Formula; Space group; Functional; Result
neodymium oxychloride; P4/nmm; ML-r2SCAN+rVV10; effective mass of holes 2.15 m0
Mg2Sc2Zr; I4/mmm; ML-DFT (r2SCAN); ωp 2.99 eV